{"compound": "VAuGa", "space_group": "P4/nmm", "method": "ML-DFT (r2SCAN)", "transverse sound speed [km/s]": 1.85}
{"compound": "Mg2Ti3O8", "space_group": "C2/m", "method": "ML-DFT (r2SCAN)", "widest phonon gap [cm-1]": 0}
{"compound": "In2HfBr6", "space_group": "R-3", "method": "ML-r²SCAN+rVV10 shifted to the HSE06 gap", "predicted onset above band gap [eV]": 0.130}
{"compound": "Mg3Cu2SeS3", "space_group": "Pc", "method": "ML-r²SCAN+rVV10", "Young's modulus [GPa]": 69}
{"compound": "La3BiTe6", "space_group": "P21212", "method": "ML-r²SCAN+rVV10", "Young's modulus [GPa]": 64}
{"compound": "Y3CuIn3Sn2", "space_group": "P-62m", "method": "ML-DFT (r2SCAN)", "sunlight absorbed by an opaque piece [%]": 43.0}
{"compound": "DyY2Ag2S2", "space_group": "P321", "method": "ML-DFT (r2SCAN)", "bulk over shear modulus": 2.60}
{"compound": "Sc4V3ReN8", "space_group": "R-3m", "method": "ML-DFT (r2SCAN)", "density [g/cm³]": 6.53}
{"compound": "MnNb6Mo6W3", "space_group": "Fmm2", "method": "ML-DFT (r2SCAN)", "remark": "probably metallic, and in good metals electrons carry most of the heat", "minimum lattice thermal conductivity [W/(m K)]": 0.97}
{"compound": "NaSbClF3", "space_group": "Pbca", "method": "ML-DFT (r2SCAN)", "widest phonon gap [cm-1]": 58}
{"compound": "NaBiSe3", "space_group": "R-3", "method": "ML-r²SCANh, of the electrons alone, at long wavelengths", "birefringence": 0.746}
{"compound": "Ti3NbB4", "space_group": "Pm", "method": "ML-DFT (r2SCAN)", "rms Fermi velocity [×10⁵ m/s]": 3.87}
{"compound": "P2Te3O11", "space_group": "P21/c", "method": "ML-DFT (r2SCAN)", "predicted least direct gap with spin-orbit coupling [eV]": 4.06}
{"compound": "Fr6FBr5", "space_group": "C2/m", "method": "ML-r²SCAN with spin–orbit coupling", "conduction spin splitting [meV]": 0.0}
{"compound": "Sc3HfO4", "space_group": "P1", "method": "ML-DFT (r2SCAN)", "cohesive energy [eV/atom]": 6.82}
{"compound": "La2GdCd15", "space_group": "P-1", "method": "ML-DFT (r2SCAN)", "interband ε2 (1.5 eV)": 32.4}